Surrogate-model predictions

[surrogate r2SCAN] GaP in F-43m, I migration by the interstitial mechanism, zinc-blende, charge +3: migration barrier = 1.78 eV
[ML-estimated r2SCAN] carbon in Fd-3m, #227, Zn_i diffusion, diamond-cubic, 2+ charge state: migration barrier = 1.23 eV
[ML-estimated r2SCAN] tungsten diselenide in P63/mmc, #194, Be_i diffusion, bulk 2H, 2+ charge state: migration barrier = 0.84 eV
[ML-estimated r2SCAN] zirconia in P42/nmc, #137, Ti_i diffusion, tetragonal, 2+ charge state: migration barrier = 1.99 eV
[ML-estimated HSE06] zinc selenide in F-43m, #216, Br_i diffusion, zinc-blende, 1+ charge state: migration barrier = 0.66 eV
[ML-predicted r2SCAN] calcium fluoride in Fm-3m, #225, Si_i diffusion, fluorite-type, 2+ charge state: migration barrier = 1.52 eV
[surrogate r2SCAN] SiC in P63mc, As migration by the interstitial mechanism, 4H, charge +1: migration barrier = 2.45 eV
[ML-predicted HSE06] aluminum arsenide in F-43m, #216, Ta_i diffusion, zinc-blende, neutral charge state: migration barrier = 1.93 eV